These calculated values have been blurred a little, so none is exact

4H-SiC, C_Si-C_Si complex | approximate HSE06 | fixed-charge binding energy for C_Si(0) + C_Si(0) + 2 h⁺ → C_Si–C_Si(+2): 0.39 eV
h-BN (P63/mmc), nitrogen substituting for boron beside magnesium substituting for boron | approximate HSE06 (remark: Mg_B–N_B(-2) has rearranged away from the named sites; some electrons of Mg_B–N_B(-2) may be the host's own; the host may rearrange around Mg_B–N_B(-2); the host may rearrange around N_B(-1)) | binding energy (positive if they attract) (Fermi level at the conduction band's bottom): 0.65 eV
2H-WSe2 (P63/mmc), complex of a V_W vacancy and a W vacancy | approximate HSE06 | equilibrium binding energy at the valence band's top: 2.65 eV
α-Al2O3, Ge_Al-V_O complex | approximate HSE06 (remark: Ge_Al–v_O can rearrange into a lower defect) | fixed-charge binding energy for Ge_Al(0) + v_O(0) → Ge_Al–v_O(0): 1.99 eV
monoclinic HfO2 (P21/c), Sr substituting for Hf and one Cu atom in an interstitial position on neighbouring sites | approximate HSE06 (remark: the host may rearrange around Sr_Hf(0)) | neutral-state association energy: 6.19 eV
bixbyite In2O3, Ga on In's site next to Zn on In's site | approximate HSE06 | binding energy for all-neutral constituents: 0.29 eV
2H-MoS2 (P63/mmc), F_S substitutional defect immediately neighbouring the Ta-on-Mo substitution | approximate HSE06 | binding energy (attraction positive) for F_S(0) + Ta_Mo(-1) → F_S–Ta_Mo(-1): 0.47 eV
bulk 2H-WS2, Nb_W-O_S complex | approximate HSE06 | binding energy (positive if they attract) (Fermi level at mid-gap): 0.44 eV